Surrogate-model predictions

| formula | functional | remark | work of separation W_sep [J m-2] |
|---|---|---|---|
| Pm-3m ScAl3 (110)/Fm-3m HfO2 (110) | ML-estimated r²SCAN+rVV10 | this method failed a lab check: work of separation | 1.7 |
| R-3m HgIn (10-14)/R-3m Ba3Nb2O8 (01-15) | ML-estimated r²SCAN+rVV10 | this method failed a lab check: work of separation | 0.6 |
| Pbcn CaB2O4(001) on P3121 Te(10-10) | ML-estimated r²SCAN+rVV10 | - | 0.3 |
| I4/mmm Pt2Si (112)/Pnma SnS (100) | ML-estimated r²SCAN+rVV10 | this method failed a lab check: work of separation | 1.1 |
| P63/mmc Zr3Al3C5(0001) on Fm-3m BaO(100) | ML-estimated r²SCAN+rVV10 | this method failed a lab check: work of separation | 1 |
| Pnma PdGe (011)/P4/mbm YB4 (100) | ML-estimated r²SCAN+rVV10 | - | 2.2 |
| Fm-3m Cu(110) on Cmc21 MoP2(111) | ML-estimated r²SCAN+rVV10 | - | 2.7 |
| Pt3Sn (111)/N-ended tungsten carbide-type TaN (0001) | ML-estimated r²SCAN+rVV10 | this method has passed no lab check, and failed one on pairs that react | 2.1 |
| R-3m B (01-12)/R-3m BaTiF6 (01-12) | ML-estimated r²SCAN+rVV10 | - | 1.4 |
| P213 CoSi (100)/I4/mmm TiGa3 (001) | ML-estimated r²SCAN+rVV10 | - | 3.2 |
| P6/mmm NbAu2(11-20) on I41/amd YSi2(001) | ML-estimated r²SCAN+rVV10 | - | 3.5 |
| Pmmn Cu3Al (100)/Fm-3m HfB12 (111) | ML-estimated r²SCAN+rVV10 | - | 4.1 |
| I-43d Bi4Si3O12(100) on P42/mmc PtS(101) | ML-estimated r²SCAN+rVV10 | - | 0.5 |
| P4/mmm SrNb4O6 (001)/Fm-3m ZrC (100) | ML-estimated r²SCAN+rVV10 | - | 1.2 |
| I4/mmm La2BiO2 (101)/Pm-3m NbRh3 (100) | ML-estimated r²SCAN+rVV10 | - | 2.5 |
| Fm-3m MgO (100)/I4/mmm SnF4 (001) | ML-estimated r²SCAN+rVV10 | - | 0.5 |
| Fm-3m Au (111)/I-42d MgGeP2 (101) | ML-estimated r²SCAN+rVV10 | this method failed a lab check: work of separation | 1.5 |
| P4mm BaTiO3 (110)/F-43m YNiBi (110) | ML-estimated r²SCAN+rVV10 | - | 1.6 |
| Pnma Ni2Si (100)/Fm-3m Pt (111) | ML-estimated r²SCAN+rVV10 | - | 4.2 |
| P-31m Ta2N(10-10) on Im-3m Li(110) | ML-estimated r²SCAN+rVV10 | - | 2.5 |
| R-3 CaSnO3(10-14) on Pna21 BiInO3(100) | ML-estimated r²SCAN+rVV10 | - | 1.9 |
| P21/c Ag2SiS3(001) on R-3m Th3N4(0001) | ML-estimated r²SCAN+rVV10 | - | 0.7 |
| Ccce AuSn4 (110)/P4/mbm V3B2 (100) | ML-estimated r²SCAN+rVV10 | - | 3 |
| Sr (001)/CaWO4 (001) | ML-estimated r²SCAN+rVV10 | this method failed a lab check: a work of adhesion's change between two substrates | 1 |